BaCaBeCl₆ in I4₁/a; ML-HSE06; estimated band gap: 6.81 eV
ZrCuSnTe₆ in R3m; ML-r²SCAN+rVV10; mean linear thermal expansion at 300 K: 13.7 ppm/K
Bi₃FeAlS₇ in P6₃; ML-r2SCAN; formation energy: -0.62 eV/atom
Ti₂Cr₂AuN₃ in Pca2₁; ML-r2SCAN; shear modulus: 108 GPa
Cd₉Ge₂As₃SeI₁₁ in C2/m; ML-r2SCAN; bulk modulus: 22.6 GPa
magnesium germanium nitride(110) slab in Pna2₁; ML-r2SCAN; adsorption energy of F by r2SCAN: -0.91 eV
bilayer CdPSe₃; ML-r²SCAN+rVV10 (remark: this method failed a lab check); work of separation: 0.249 J/m²
Na₂Li₃Fe₅O₁₀ in P2₁/m; ML-r2SCAN; shear modulus: 77 GPa
CaNi2Sb2 in P4/nmm; ML-r2SCAN; bulk modulus: 89 GPa
IrRu/amorphous Al₂O₃; ML-r2SCAN (remark: a learned potential made the glass; this method failed a lab check); effective work function: 4.66 eV
amorphous (SiO₂)₀.₆₄(MgO)₀.₂₉(TiO₂)₀.₀₇; ML-r2SCAN (remark: a learned potential made the glass); estimated gap with tail states: 3.24 eV
W2Mn2SiB4 in Immm; ML-r2SCAN; formation energy: -0.31 eV/atom